According to ML-r²SCAN with HSE06 band edges, the K/AlGaN2(0001) contact (remark: this method failed a lab check) has a Schottky barrier height for electrons of 0.52 eV.
At the ML-r²SCAN with HSE06 band edges level, Ni3Ge on BP(001) (remark: this method failed a lab check) shows a Schottky barrier height for electrons of 1.33 eV.
According to ML-r²SCAN with HSE06 band edges, the Nb4N5/Si(100) contact, with segregated C (remark: this method failed a lab check) has a Schottky barrier height for electrons of 0.59 eV.
At the ML-r²SCAN with HSE06 band edges level, ScPd on α-Ga2O3(0001) (remark: this method failed a lab check) shows a Schottky barrier height for electrons of 0.00 eV.
At the ML-r²SCAN with HSE06 band edges level, CrB2 on diamond(001) (remark: this method failed a lab check) shows a Schottky barrier height for electrons of 4.37 eV.
According to ML-r²SCAN with HSE06 band edges, the Zr/4H-SiC(0001) contact (remark: this method failed a lab check) has a Schottky barrier height for electrons of 1.12 eV.
At the ML-r²SCAN with HSE06 band edges level, the MoAl5/CdTe(110) contact (remark: this method failed a lab check) shows a Schottky barrier height for electrons of 0.07 eV.
At the ML-r²SCAN with HSE06 band edges level, Ta2Ni on N-terminated diamond(110) (remark: this method failed a lab check) shows a Schottky barrier height for electrons of 2.65 eV.
At the ML-r²SCAN with HSE06 band edges level, the V3Sb/CdZnTe2(001) contact (remark: this method failed a lab check) shows a Schottky barrier height for electrons of 0.81 eV.
At the ML-r²SCAN with HSE06 band edges level, the YGe/F-terminated diamond(110) contact (remark: this method failed a lab check) shows a Schottky barrier height for electrons of 0.86 eV.
According to ML-r²SCAN with HSE06 band edges, the Li/3C-SiC(110) contact (remark: this method failed a lab check) has a Schottky barrier height for electrons of 0.72 eV.
According to ML-r²SCAN with HSE06 band edges, the ScPd2Ga/ZnO(10-10) contact (remark: this method failed a lab check) has a Schottky barrier height for electrons of -0.31 eV.
According to ML-r²SCAN with HSE06 band edges, the NbPt2/AlP(001) contact (remark: this method failed a lab check) has a Schottky barrier height for electrons of 0.79 eV.
At the ML-r²SCAN with HSE06 band edges level, CaAu5 on Si(111), with segregated Pt (remark: this method failed a lab check) shows a Schottky barrier height for electrons of 0.59 eV.
According to ML-r²SCAN with HSE06 band edges, the ZrIr2/β-Ga2O3(100) contact (remark: this method failed a lab check) has a Schottky barrier height for electrons of 0.28 eV.
At the ML-r²SCAN with HSE06 band edges level, the PtGa2/AlN(000-1) contact (remark: this method failed a lab check) shows a Schottky barrier height for electrons of 2.89 eV.
According to ML-r²SCAN with HSE06 band edges, the Ni3Sb/Si(111) contact, with segregated Li (remark: this method failed a lab check) has a Schottky barrier height for electrons of 0.47 eV.
At the ML-r²SCAN with HSE06 band edges level, ErZn12 on ZnO(000-1) (remark: this method failed a lab check; 4f levels left out) shows a Schottky barrier height for electrons of 0.07 eV.
At the ML-r²SCAN with HSE06 band edges level, the NiSb2/4H-SiC(0001) contact (remark: this method failed a lab check) shows a Schottky barrier height for electrons of 1.35 eV.
According to ML-r²SCAN with HSE06 band edges, the Nb3Os/AlGaN2(10-10) contact (remark: this method failed a lab check) has a Schottky barrier height for electrons of 1.66 eV.
At the ML-r²SCAN with HSE06 band edges level, the LaCu2/Ge(110) contact (remark: this method failed a lab check) shows a Schottky barrier height for electrons of 0.57 eV.
At the ML-r²SCAN with HSE06 band edges level, Pt3Si on 4H-SiC(0001) (remark: this method failed a lab check) shows a Schottky barrier height for electrons of 1.88 eV.
At the ML-r²SCAN with HSE06 band edges level, the ZrB2/ZnSe(110) contact (remark: this method failed a lab check) shows a Schottky barrier height for electrons of 0.65 eV.
According to ML-r²SCAN with HSE06 band edges, the ZrGe/InP(100) contact (remark: this method failed a lab check) has a Schottky barrier height for electrons of 0.31 eV.
At the ML-r²SCAN with HSE06 band edges level, the YAs/c-BN(001) contact (remark: this method failed a lab check) shows a Schottky barrier height for electrons of 3.67 eV.
At the ML-r²SCAN with HSE06 band edges level, the Os/6H-SiC(0001) contact (remark: this method failed a lab check) shows a Schottky barrier height for electrons of 1.89 eV.
According to ML-r²SCAN with HSE06 band edges, PdSn on AlN(0001) (remark: this method failed a lab check) has a Schottky barrier height for electrons of 2.56 eV.
According to ML-r²SCAN with HSE06 band edges, Zr3Au on GaSb(001) (remark: this method failed a lab check) has a Schottky barrier height for electrons of 0.29 eV.
According to ML-r²SCAN with HSE06 band edges, LaNi3 on AlGaN2(000-1) (remark: this method failed a lab check) has a Schottky barrier height for electrons of 2.29 eV.
According to ML-r²SCAN with HSE06 band edges, CuAl2 on AlGaN2(0001) (remark: this method failed a lab check) has a Schottky barrier height for electrons of 0.98 eV.
According to ML-r²SCAN with HSE06 band edges, the AuPb3/SiGe(100) contact (remark: this method failed a lab check) has a Schottky barrier height for electrons of 0.82 eV.
At the ML-r²SCAN with HSE06 band edges level, HfGe2 on O-terminated diamond(110) (remark: this method failed a lab check) shows a Schottky barrier height for electrons of 3.31 eV.